TmPd2Sn(101) surface (Pnma) | ML-RPBE | RPBE adsorption energy of H: -0.37 eV